Machine-learning estimates, not calculations

When the complex formed by a Cu-for-Zr substitution and an In-for-Zr substitution in monoclinic zirconia (P2_1/c, #14) is calculated with ML-estimated HSE06 (remark: shallow levels aren't counted), the (+1/0) donor level above the valence band is 0.45 eV.
When the complex formed by an Ag-for-Al substitution and a Ti-for-Al substitution in aluminum arsenide (AlAs) is calculated with ML-predicted HSE06 (remark: shallow levels aren't counted), the (+1/0) donor level above the valence band is 0.24 eV.
When Mg on Si's site next to Re on Si's site in alpha-quartz SiO2 (P3221) is calculated with ML-HSE06 (remark: shallow levels aren't counted), the (−1/−2) double acceptor level above the valence band is 6.28 eV.
We ran surrogate HSE06 on the complex formed by a C-for-O substitution and the Mn interstitial in HZO (HfZrO4) (Pc, #7) (chemically ordered alloy) (remark: shallow levels aren't counted) and found that its (−1/−2) double acceptor level above the valence band is 4.62 eV.
When the complex formed by a Sc-for-Al substitution and the N interstitial in theta-alumina (C2/m, #12) is calculated with ML-predicted HSE06 (remark: shallow levels aren't counted), the (0/−1) acceptor level above the valence band is 2.9 eV.
We ran ML-HSE06 on P on Al's site next to interstitial La in rhombohedral LaAlO3 (R-3c) (remark: shallow levels aren't counted) and found that its (+3/+2) triple donor level above the valence band is 4.21 eV.
When the complex formed by a Be-for-Zn substitution and a Mg-for-Zn substitution in zinc oxide (ZnO) is calculated with surrogate HSE06 (remark: shallow levels aren't counted), the (+1/0) donor level above the valence band is 0.13 eV.
We ran surrogate HSE06 on the complex formed by a B-for-Ti substitution and a Ta-for-Ti substitution in rutile titanium dioxide (remark: shallow levels aren't counted) and found that its (+1/0) donor level above the valence band is 0.49 eV.
When the complex formed by the Fe interstitial and interstitial Hf in monoclinic hafnium oxide is calculated with ML-estimated HSE06 (remark: shallow levels aren't counted), the (+4/+3) transition level above the valence band is 3.26 eV.
When the complex formed by a Zr-for-La substitution and the vanadium interstitial in hexagonal lanthanum oxide (P-3m1, #164) is calculated with surrogate HSE06 (remark: shallow levels aren't counted), the (0/−1) acceptor level above the valence band is 4.67 eV.
When the complex formed by a Se-for-O substitution and a Ce vacancy in cubic ceria is calculated with surrogate HSE06 (remark: shallow levels aren't counted), the (0/−2) transition level above the valence band is 2.09 eV.
When the complex formed by interstitial As and the Li interstitial in cubic boron arsenide is calculated with ML-HSE06 (remark: shallow levels aren't counted), the (+2/+1) double donor level above the valence band is 0.05 eV.
When Na on Al's site next to Sc on Al's site in wurtzite AlN (P63mc) is calculated with estimated HSE06 (remark: shallow levels aren't counted), the (−1/−2) double acceptor level above the valence band is 1.72 eV.
We ran estimated HSE06 on Hf on Ga's site next to Ti on Ga's site in wurtzite GaN (P63mc) (remark: shallow levels aren't counted) and found that its (+2/+1) double donor level above the valence band is 2.32 eV.
When interstitial Li next to interstitial Mn in diamond cubic Si (Fd-3m) is calculated with ML-estimated HSE06 (remark: shallow levels aren't counted), the (+1/0) donor level above the valence band is 0.95 eV.
When Cu on Ga's site next to a vacancy of Ga in beta-Ga2O3 (C2/m) is calculated with ML-estimated HSE06 (remark: shallow levels aren't counted), the (−4/−5) transition level above the valence band is 3.8 eV.
When the complex formed by a Sn-for-Ge substitution and a Ge vacancy in zincblende SiGe (chemically ordered alloy) is calculated with ML-estimated HSE06 (remark: shallow levels aren't counted), the (−1/−2) double acceptor level above the valence band is 0.72 eV.
When the complex formed by a Hf-for-Si substitution and a Re-for-Si substitution in β-silicon nitride is calculated with ML-HSE06 (remark: shallow levels aren't counted), the (−1/−2) double acceptor level above the valence band is 4.78 eV.
We ran ML-estimated HSE06 on the complex formed by the Li interstitial and interstitial O in c-indium oxide (remark: shallow levels aren't counted) and found that its (+2/+1) double donor level above the valence band is 0.54 eV.
When As on Ge's site next to interstitial Li in diamond-cubic Ge (Fd-3m) is calculated with estimated HSE06 (remark: shallow levels aren't counted), the (+2/0) transition level above the valence band is 0.56 eV.
When the complex formed by a B-for-In substitution and a C-for-P substitution in indium phosphide (InP) is calculated with ML-HSE06 (remark: shallow levels aren't counted), the (+2/−1) transition level above the valence band is 0.04 eV.
When the complex formed by an As-for-Ge substitution and a Ta-for-Ge substitution in alpha-quartz germanium dioxide is calculated with surrogate HSE06 (remark: shallow levels aren't counted), the (+2/0) transition level above the valence band is 3.47 eV.
When the complex formed by a N-on-O antisite and a S-for-O substitution in sinoite (disilicon dinitride oxide) is calculated with surrogate HSE06 (remark: shallow levels aren't counted), the (+1/0) donor level above the valence band is 1.61 eV.
When Ge on B's site next to N on B's site in BN (F-43m) is calculated with ML-estimated HSE06 (remark: shallow levels aren't counted), the (+3/+2) triple donor level above the valence band is 0.34 eV.